Estimates, from a fitted model

Mg2CuAg2Cl8 — ML-estimated bulk modulus: 29.8 GPa